Provenance: each value below was estimated by a machine-learned model emulating the named method, and none was calculated or measured. Some random noise has been added.

The estimated r2SCAN+rVV10 value of the work of separation (relaxed, with the impurity staying on whichever surface gives the lower energy) for the RuAl(110)/ReB2(11-20) (rhenium diboride structure) stack with C at 1/4 monolayer coverage between the layers (remark: this method has passed no lab check, and failed one on pairs that react) is 4.56 J/m2.
If estimated r2SCAN+rVV10 is used for the Mo(110)/SrO-ended SrTiO3(001) (cubic perovskite structure) boundary decorated with 13.2 atoms/nm² of Mg (remark: this method failed a lab check: a work of adhesion's change between two substrates), the resulting work of adhesion (energy per area to part the interface into relaxed surfaces, leaving the impurity where the energy is lower) is 1.1 J/m2.
When the V(110)/LiTaO3(10-10) (lithium niobate structure) interface after the addition of 1/4 ML of C (remark: not checked against measurements) is treated with estimated r2SCAN, the relaxed separation work (lower of the values for leaving the impurity on the film or on the substrate) is about 1.8 J/m2.
Estimated r2SCAN+rVV10 puts the relaxed film-substrate work of separation for Bi(0001) on N-ended tungsten carbide-type TaN(10-12) with 2.17 ML of O where the two meet (remark: this method has passed no lab check, and failed one on pairs that react) at about 0.7 J/m2.
At the estimated r2SCAN+rVV10 level, the relaxed adhesion energy (work per area to split the interface, minimized over which surface keeps the impurity) for the Ag(111)/IrO2(100) (rutile structure) boundary decorated with 9.9e14 C atoms per square centimetre (remark: this method has passed no lab check, and failed one on pairs that react) is 0.3 J/m2.
What does estimated r2SCAN+rVV10 give for the relaxed film-substrate work of separation of a film of Nb(110) on ζ-Fe2N-type V2C(111) with 6.7e14 N atoms per square centimetre at the interface (remark: this method has passed no lab check, and failed one on pairs that react)? 4.36 J/m².
For the work of adhesion (energy per area to part the interface into relaxed surfaces, leaving the impurity where the energy is lower) of tetragonal zirconia-type ZrO2(001) covered first with an amount of O equivalent to 1.57 ML and then with In(101) (remark: not checked against measurements), estimated r2SCAN yields 0.10 J/m².
Note that the estimated r2SCAN+rVV10 impurity-modified work of separation for an interface holding B at 0.57 monolayer coverage between Pt(111) and O-ended PtCoO2(0001) (delafossite structure) (remark: this method has passed no lab check, and failed one on pairs that react) is 3.6 J/m².
For Pt(001) bonded to lithium niobate-type LiTaO3(10-10) with F at a coverage of 1/2 ML in between (remark: not checked against measurements), the relaxed film-substrate work of separation at the estimated r2SCAN level of theory is about 0.90 J/m2.
With estimated r2SCAN, the relaxed work of separation (cost per unit area of detaching the film, with the impurity on the more favourable face) for an overlayer of Ag(001) on Ta-ended TaN(0001) (ε-TaN structure) with 13.7 atoms of Si per square nanometre at the buried interface (remark: not checked against measurements) is 1.6 J/m².
[estimated r2SCAN] The relaxed work of separation (impurity left on the energetically preferred surface) for the CoAl(110)/ZrO2(-111) (baddeleyite structure) boundary decorated with Al at an areal density of 12.8 nm^-2 (remark: not checked against measurements) is 1.0 J/m².
For a system consisting of Sc(0001) deposited over 4.3e14 atoms/cm² of O on TaN-ended ε-TaN-type TaN(0001) (remark: not checked against measurements), the estimated r2SCAN work of separation is 4.6 J/m2.
Turning to TaC(001) (rock salt structure) coated with Au(001), with F at a dose of 1.3e15 cm^-2 at the boundary (remark: not checked against measurements), the estimated r2SCAN relaxed work of adhesion amounts to about 0.38 J/m2.
Within the estimated r2SCAN approximation, the work of separation (relaxed separated slabs minus the joined interface, per unit area, with the impurity on its preferred side) for the interface between In(101) and Co2Si-type Ni2Si(210) containing O at a coverage of 1 ML (remark: not checked against measurements) takes the value 1.23 J/m².
The relaxed separation energy per unit area for an interface holding N at an areal density of 9.7 nm^-2 between Pd(001) and Pd-ended PdCoO2(0001) (delafossite structure) (remark: not checked against measurements), according to estimated r2SCAN, is 2.1 J/m2.
Next is an interface holding N at 8.6 atoms per nm² between Cu(001) and SiO2(101) (α-cristobalite structure) (remark: not checked against measurements), where estimated r2SCAN puts the work of separation (relaxed separated slabs minus the joined interface, per unit area, with the impurity on its preferred side) at about 0.04 J/m².
Estimated relaxed work of adhesion for the La(001)-on-anti-CdI2-type Nb2C(01-11) interface carrying F impurities at 6.6e14 cm⁻² (remark: this method has passed no lab check, and failed one on pairs that react) (estimated r2SCAN+rVV10): about 2.1 J/m².
The estimated r2SCAN+rVV10 value of the work of adhesion (energy per area to part the interface into relaxed surfaces, leaving the impurity where the energy is lower) for Cu(001) on Ta-ended TaB2(0001) (aluminium diboride structure) with 3/4 ML of B where the two meet (remark: this method has passed no lab check, and failed one on pairs that react) is about 4.86 J/m².
